# Neural-network predictions

trigonal BiSe (space group No. 164), neutral vacancy on the selenium sublattice (V_Se), Se-rich | ML-r²SCAN+rVV10 | E_form: 1.92 eV
tetragonal GaMg2AgO4 (space group No. 121), neutral vacancy on the silver sublattice (V_Ag), Ag-rich | ML-r²SCAN+rVV10 | E_form: 1.09 eV
orthorhombic Pb6ScAs7 (space group No. 63), neutral vacancy on the arsenic sublattice (V_As), As-rich | ML-r²SCAN | E_form: 0.61 eV
monoclinic Pd3Ta2O8 (space group No. 14), neutral vacancy on the palladium sublattice (V_Pd), Pd-rich | ML-r²SCAN+U | E_form: 1.84 eV
Ti2AlC (space group P63/mmc), neutral Ti vacancy, Ti-rich | ML-r²SCAN | E_form: 5.49 eV
CsAgS (space group P4/nmm), neutral S vacancy, S-rich | ML-r²SCAN+rVV10 | E_form: 2.59 eV
orthorhombic CoAl2N (space group No. 63), neutral vacancy on the nitrogen sublattice (V_N), N-rich | ML-r²SCAN | E_form: 2.73 eV
Ba2HfO4 (space group P42/ncm), neutral O vacancy, O-rich | ML-r²SCAN | E_form: 6.67 eV
cubic Hf3NaSe4 (space group No. 221), neutral vacancy on the selenium sublattice (V_Se), Se-rich | ML-r²SCAN | E_form: 2.81 eV
AcCdSbSe (space group Pmmn), neutral Se vacancy, Se-rich | ML-r²SCAN+rVV10 | E_form: 4.40 eV
Hf2FePd3 (space group P4/mmm), neutral Fe vacancy, Fe-rich | ML-r²SCAN | E_form: 0.62 eV
cubic Cd3CaS4 (space group No. 215), neutral vacancy on the calcium sublattice (V_Ca), Ca-rich | ML-r²SCAN+rVV10 | E_form: 7.11 eV